# Learned estimates of DFT results for materials that may not exist (not simulated directly)

crystal	space group	theory	remark	result
amorphous W-Al-P-O (cation ratio W:Al:P = 64:24:12)	-	ML-r2SCAN	a learned potential made the glass	zero-frequency dielectric constant 7.5
CuZn(110) on BaO(001) (rock salt structure)	-	ML-r2SCAN+rVV10 with HSE06 band edges	-	Schottky barrier Φ_n 1.61 eV
film of orthorhombic BiVO4(010) on CaCrO4(101)	-	ML-r2SCAN+rVV10 with HSE06 band edges	-	hole barrier from BiVO4 into CaCrO4 0.18 eV
4H-SiC(000-1) covered by YGa6	-	ML-r2SCAN with HSE06 band edges	this method failed a lab check	Schottky barrier Φ_n 2.46 eV
amorphous Sb41Si12Se22Te25	-	ML-r2SCAN+D3	a learned potential made the glass	estimated band gap (tail states excluded) 1.19 eV
junction between ZnCdTe (Zn fraction 0.0625) and ZnMgTe (Zn fraction 0.1875) (substrate: CdTe(001))	-	ML-HSE06 + spin-orbit coupling	this method failed a lab check	electron barrier from Zn0.0625Cd0.9375Te into Zn0.1875Mg0.8125Te 0.82 eV
TbSmMn3Ge3	Pmm2	ML-PBEsol	-	electron-phonon resistivity at 300 K 156 μΩ·cm
Sn7Ir5	Fm-3m	ML-r2SCAN	-	α_V/3 at room temperature 9.3 10⁻⁶/K
Cr4VAl2Mn6Hf6	Cm	ML-r2SCAN	-	ω_p 1.59 eV
Hf3Ge(110) on a rhombohedral MoS2(0001) substrate	-	ML-r2SCAN+rVV10	this method failed a lab check	ideal work of separation 2.28 J m⁻²
RhNiHf4	F-43m	ML-r2SCAN+rVV10	-	K_0 150 GPa
Ge2Te2S	Fdd2	ML-r2SCAN and r2SCAN+rVV10	-	static k value 10.0
La0.8Al0.2O1.5–GaAs interface	-	ML-r2SCAN with hybrid band edges	a learned potential made the glass; this method failed a lab check	electron barrier from GaAs into La0.8Al0.2O1.5 2.13 eV
AgBeAlTe3	P-1	ML-r2SCAN and r2SCAN+rVV10	-	static k value 9.4
Ga2NbCr	Pmn21	ML-r2SCAN	-	ΔH_f -0.23 eV/atom
amorphous germanium-arsenic-selenium (25 at.% Ge, 17 at.% As and 58 at.% Se)	-	ML-HSE06	a learned potential made the glass	estimated band gap (tail states excluded) 2.14 eV